ML-r2SCAN predicts that La₂Cu₄AlTe (P3̄m1, no. 164) has a maximum plasma frequency of 3.90 eV.